None of the values below was calculated or measured; each is a machine-learned estimate of what the named method would yield. Some random noise has been added.

For the segregation energy (final minus initial energy as the dopant leaves the semiconductor interior for the best interface site) of a substitutional In atom sitting between the La5Si3 film and the Si(001) surface (remark: an idealized interface), ML-estimated r²SCAN yields about -1.3 eV.
In ML-estimated HSE, the binding energy (positive if they attract) (between neutral defects) associated with a Ca_Si-Cr_i pair in zinc-blende Si0.5Ge0.5 (chemically ordered alloy) is 2.0 eV.
Density functional theory with ML-estimated HSE puts the binding energy of the complex (> 0 is attractive) for neutral defects for Al in an interstitial position adjacent to Br replacing Si in zincblende GeSi (ordered alloy) at about 3.0 eV.
For reference, the ML-estimated r²SCAN interfacial work of separation (both surfaces relaxed, impurity retained by the one that binds it more strongly) for an interface holding B at an areal density of 7.8 nm^-2 between CuAu(101) and α-MoB-type MoB(112) (remark: not checked against measurements) is 2.4 J m⁻².
For Au on Sn's site next to interstitial W in rutile SnO2 (P42/mnm), the binding energy (positive if they attract) (between neutral defects) expected from ML-estimated HSE is 4.2 eV.
